Surrogate-model predictions

Compound, Functional, Remark, Result
CuAu(101) on HfSiO4(101) (zircon structure), surrogate r2SCAN+rVV10, this method failed a lab check: a work of adhesion's change between two substrates, interfacial cleavage energy 0.99 J/m^2
Cmcm CaAg(111) on a Pm-3m LaPb3(110) substrate, surrogate r2SCAN+rVV10, -, work of separation (WoS) 1.33 J/m^2
P63mc gallium nitride (11-20) on an I4/mcm silver tetrafluoroaurate (100) substrate, surrogate r2SCAN+rVV10, -, work of separation (WoS) 1.84 J/m^2
P63mc zinc sulfide (0001)A on a R-3m NaErS2(0001) substrate, surrogate r2SCAN+rVV10, -, work of separation (WoS) 0.39 J/m^2
Pm-3m SrTl(111) on a P-3m1 titanium disulfide (0001) substrate, surrogate r2SCAN+rVV10, this method failed a lab check: work of separation, work of separation (WoS) 1.56 J/m^2
Fd-3m NdPt2(110) on a P-4m2 Si3Ge(112) [diamond structure (110)] substrate, surrogate r2SCAN+rVV10, this method failed a lab check: work of separation, work of separation (WoS) 3.26 J/m^2
P-62m TaN(11-20) on P4/nmm LaCuOSe(100), surrogate r2SCAN+rVV10, this method failed a lab check: work of separation, work of separation (WoS) 0.94 J/m^2
I4/mcm Pt3Ge(211) on Ibam SiSe2(010), surrogate r2SCAN+rVV10, this method failed a lab check: work of separation, work of separation (WoS) 0.69 J/m^2
Fm-3m tantalum carbide (100) on a P63/mmc SrAgP(10-14) substrate, surrogate r2SCAN+rVV10, this method failed a lab check: work of separation, work of separation (WoS) 1.02 J/m^2
Fm-3m terbium arsenide (100) on a Pnma lanthanum yttrium oxide (100) substrate, surrogate r2SCAN+rVV10, this method failed a lab check: work of separation, work of separation (WoS) 0.99 J/m^2
I4/mcm dimolybdenum boride (101) on a P213 cobalt monosilicide (100) substrate, surrogate r2SCAN+rVV10, -, work of separation (WoS) 4.39 J/m^2
P-421m barium triselenide (100) on a P63mc cadmium selenide (10-10) substrate, surrogate r2SCAN+rVV10, -, work of separation (WoS) 0.74 J/m^2
calcium fluoride (110)–nickel(001) interface, surrogate r2SCAN+rVV10, this method failed a lab check: a work of adhesion's change between two substrates, interfacial cleavage energy 0.67 J/m^2
Pnma NiGe(001) on P63/mmc Ti2GaN(0001), surrogate r2SCAN+rVV10, -, work of separation (WoS) 3.98 J/m^2
B-ended magnesium diboride (0001)–strontium(001) interface, surrogate r2SCAN+rVV10, "this method has passed no lab check, and failed one on pairs that react", interfacial cleavage energy 2.74 J/m^2
Fd-3m LaRu2(100) on a Cmcm tin selenide (010) substrate, surrogate r2SCAN+rVV10, this method failed a lab check: work of separation, work of separation (WoS) 1.72 J/m^2
P4/mmm PdHg(110) on a Fm-3m scandium monosulfide (100) substrate, surrogate r2SCAN+rVV10, -, work of separation (WoS) 1.34 J/m^2
P63/mmc thallium(10-10) on a F-43m silver iodide (110) substrate, surrogate r2SCAN+rVV10, this method failed a lab check: work of separation, work of separation (WoS) 0.47 J/m^2
Im-3m iron(100) on an I4/mcm ditantalum boride (001) substrate, surrogate r2SCAN+rVV10, -, work of separation (WoS) 5.51 J/m^2
Pm-3m TiTc(111) on a P63/mmc magnesium(0001) substrate, surrogate r2SCAN+rVV10, -, work of separation (WoS) 2.68 J/m^2
Pnma Pt3Ge2(100) on Pm-3m CoAl(110), surrogate r2SCAN+rVV10, -, work of separation (WoS) 3.45 J/m^2
hafnium silicate (101)–ruthenium aluminide (110) interface, surrogate r2SCAN+rVV10, this method failed a lab check: a work of adhesion's change between two substrates, interfacial cleavage energy 1.36 J/m^2
Pbcn dimolybdenum carbide (101) on a P63/mmc Pt2Si3(0001) substrate, surrogate r2SCAN+rVV10, -, work of separation (WoS) 3.66 J/m^2
P63/mmc Ti2GaC(10-10) on a Fd-3m silicon(110) substrate, surrogate r2SCAN+rVV10, this method failed a lab check: work of separation, work of separation (WoS) 1.77 J/m^2
Pm-3m ErMg(110) on a P63mc aluminum nitride (10-10) substrate, surrogate r2SCAN+rVV10, this method failed a lab check: work of separation, work of separation (WoS) 2.38 J/m^2
Fddd silver sulfate (011) on a Pnma NdRhO3(001) substrate, surrogate r2SCAN+rVV10, -, work of separation (WoS) 1.33 J/m^2
Pnma molybdenum digermanide (100) on a Pm-3m LaCd(110) substrate, surrogate r2SCAN+rVV10, -, work of separation (WoS) 2.52 J/m^2
Ccce AuSn4(010) on a Pnma ZrPtGe(001) substrate, surrogate r2SCAN+rVV10, -, work of separation (WoS) 2.13 J/m^2
Cmc21 strontium bismuth tantalate (100) on a Fm-3m silver chloride (100) substrate, surrogate r2SCAN+rVV10, -, work of separation (WoS) 0.8 J/m^2
Pm-3m MgAg(110) on a Pmc21 AlGaN2(010) [wurtzite (10-10)] substrate, surrogate r2SCAN+rVV10, this method failed a lab check: work of separation, work of separation (WoS) 1.66 J/m^2
R-3m diyttrium carbide (0001) on a P-3m1 tantalum hemicarbide (10-10) substrate, surrogate r2SCAN+rVV10, -, work of separation (WoS) 3.99 J/m^2
Fm-3m HfN(100) on Pnma CaSc2O4(001), surrogate r2SCAN+rVV10, this method failed a lab check: work of separation, work of separation (WoS) 2.01 J/m^2